# A fitted model's guesses

Q: What does ML-r2SCAN+rVV10 with HSE06 band edges give for a NiO(100)/BaPdS2(110) stack?
A: The conduction offset (film less substrate) is 2.49 eV.

Task: estimate the ML-r2SCAN+rVV10 with HSE06 band edges result for a MgH2(110)/BaO(100) stack.
Answer: conduction offset (film less substrate) 0.29 eV

Task: estimate the ML-r2SCAN+rVV10 with HSE06 band edges result for a CuAlS2(110)/rhombohedral Al2O3(11-23) stack.
Answer: conduction offset (film less substrate) -2.09 eV

Task: estimate the ML-r2SCAN+rVV10 with HSE06 band edges result for a BiFeO3(11-20)/InAs(110) stack.
Answer: conduction offset (film less substrate) 1.26 eV

Q: What does ML-r2SCAN+rVV10 with HSE06 band edges give for a RbCl(110)/hexagonal MoTe2(0001) stack?
A: The conduction offset (film less substrate) is 3.00 eV.

Q: What does ML-r2SCAN+rVV10 with HSE06 band edges give for P4/nmm BaHBr(001) on P63/mmc MoSe2(0001)?
A: The conduction offset (film less substrate) is 1.75 eV.

Q: What does ML-r2SCAN+rVV10 with HSE06 band edges give for a SnF4(001)/GeSe(100) stack?
A: The conduction offset (film less substrate) is -1.33 eV.

Task: estimate the ML-r2SCAN+rVV10 with HSE06 band edges result for a ZnGeN2(100)/Bi2Se3(0001) stack.
Answer: conduction offset (film less substrate) 2.43 eV

Q: What does ML-r2SCAN+rVV10 with HSE06 band edges give for a Ca4P2O(001)/ScAl3N4(010) [wurtzite (11-20)] stack?
A: The conduction offset (film less substrate) is -1.28 eV.

Q: What does ML-r2SCAN+rVV10 with HSE06 band edges give for a SrCl2(111)/BeF2(10-11) stack?
A: The conduction offset (film less substrate) is -0.51 eV.

Q: What does ML-r2SCAN+rVV10 with HSE06 band edges give for a trigonal Pr2O3(01-11)/hexagonal MoTe2(0001) stack, lattice match 2 (remark: 4f levels left out)?
A: The conduction offset (film less substrate) is 2.80 eV.

Task: estimate the ML-r2SCAN+rVV10 with HSE06 band edges result for a Te2O5(001)/CaPdF6(01-12) stack.
Answer: conduction offset (film less substrate) 0.46 eV

Task: estimate the ML-r2SCAN+rVV10 with HSE06 band edges result for a SrTiO3(110)/SiSe2(110) stack.
Answer: conduction offset (film less substrate) 0.14 eV

Task: estimate the ML-r2SCAN+rVV10 with HSE06 band edges result for a hexagonal BN(0001)/BaMg2As2(0001) stack, lattice match 2.
Answer: conduction offset (film less substrate) 0.93 eV

Q: What does ML-r2SCAN+rVV10 with HSE06 band edges give for Fd-3m ZnGa2O4(111) on Fm-3m PbTe(111)?
A: The conduction offset (film less substrate) is 1.61 eV.

Task: estimate the ML-r2SCAN+rVV10 with HSE06 band edges result for R3m InSe(0001) on P-4m2 Si3Ge(112) [diamond structure (110)].
Answer: conduction offset (film less substrate) -0.11 eV